Task: estimate the ML-r2SCAN+rVV10 result for fcc Ag(110) on MAX-phase Ti$_{2}$GaN(0001).
Answer: work function difference (Ag minus Ti$_{2}$GaN) -0.63 eV

Q: What does ML-r2SCAN+rVV10 give for Fm-3m CoSi2(111) on Fd-3m ScNi2(100)?
A: The work function difference (CoSi$_{2}$ minus ScNi$_{2}$) is 1.11 eV.

Q: What does ML-r2SCAN+rVV10 give for Fm-3m TaC(100) on Im-3m Ir3Ge7(100)?
A: The work function difference (TaC minus Ir$_{3}$Ge$_{7}$) is -1.00 eV.

Task: estimate the ML-r2SCAN+rVV10 result for bcc Na(100) on cubic MgAg(110).
Answer: work function difference (Na minus MgAg) -1.45 eV

Q: What does ML-r2SCAN+rVV10 give for cubic LaH$_{2}$(111) on hexagonal Mg(10$\bar{1}$1)?
A: The work function difference (LaH$_{2}$ minus Mg) is -1.21 eV.

Q: What does ML-r2SCAN+rVV10 give for cubic PtSn$_{2}$(111) on β′-TaRu(111), lattice match 2?
A: The work function difference (PtSn$_{2}$ minus TaRu) is -0.23 eV.

Q: What does ML-r2SCAN+rVV10 give for cubic YPd$_{3}$(100) on C15 MgCu$_{2}$(100)?
A: The work function difference (YPd$_{3}$ minus MgCu$_{2}$) is 0.70 eV.

Task: estimate the ML-r2SCAN+rVV10 result for tetragonal MnIr(112) on rhombohedral PtTe(0001).
Answer: work function difference (MnIr minus PtTe) -0.40 eV

Q: What does ML-r2SCAN+rVV10 give for CrB-type TaB(010) on bcc W(110)?
A: The work function difference (TaB minus W) is -0.49 eV.

Task: estimate the ML-r2SCAN+rVV10 result for α-Ti$_{2}$Se(010) on bcc Ta(100).
Answer: work function difference (Ti$_{2}$Se minus Ta) -0.16 eV

Task: estimate the ML-r2SCAN+rVV10 result for fcc Cu(110) on orthorhombic Pd$_{2}$B(010).
Answer: work function difference (Cu minus Pd$_{2}$B) -0.11 eV

Task: estimate the ML-r2SCAN+rVV10 result for bcc Na(110) on A15 Nb$_{3}$Au(100), lattice match 2.
Answer: work function difference (Na minus Nb$_{3}$Au) -1.48 eV